La5Pd4Se in Immm | ML-DFT-PBEsol | ΔH$_f$ -1.0 eV per atom